YGe(010)/GdNbO4(010) / ML-r²SCAN+rVV10 (remark: this method failed a lab check) / ideal work of separation (W_sep) 1.17 J/m2
R-3m NaInS2(10-11) on P63/mmc Mg(10-11), fit 3 / ML-r²SCAN+rVV10 (remark: this method failed a lab check) / ideal work of separation (W_sep) 1.17 J/m2
CuS2(100)/ScB12(100) / ML-r²SCAN+rVV10 (remark: this method failed a lab check) / ideal work of separation (W_sep) 2.04 J/m2
LaSF(001)/HfSiO4(100) / ML-r²SCAN+rVV10 (remark: this method failed a lab check) / ideal work of separation (W_sep) 0.84 J/m2
ZrB2(0001)/BP(110), lattice match 3 / ML-r²SCAN+rVV10 (remark: this method failed a lab check) / ideal work of separation (W_sep) 4.02 J/m2
Bi4Se3(0001)/YGe(010) / ML-r²SCAN+rVV10 (remark: this method failed a lab check) / ideal work of separation (W_sep) 1.47 J/m2
hexagonal Si3N4(10-10)/Si2N2O(010) / ML-r²SCAN+rVV10 (remark: this method failed a lab check) / ideal work of separation (W_sep) 3.34 J/m2
R-3m B13C2(0001) on F-43m BP(110) / ML-r²SCAN+rVV10 (remark: this method failed a lab check) / ideal work of separation (W_sep) 3.37 J/m2
Pt(111)/SrCaGe(101) / ML-r²SCAN+rVV10 (remark: this method failed a lab check) / ideal work of separation (W_sep) 2.97 J/m2
AlN(0001)A/4H SiC(11-20) / ML-r²SCAN+rVV10 (remark: this method failed a lab check) / ideal work of separation (W_sep) 4.56 J/m2
Mn2Au(103)/Sb2S3(100) / ML-r²SCAN+rVV10 (remark: this method failed a lab check) / ideal work of separation (W_sep) 1.32 J/m2
C2/m SrBi2O4(100) on Pnma CaZrO3(100) / ML-r²SCAN+rVV10 (remark: this method failed a lab check) / ideal work of separation (W_sep) 0.51 J/m2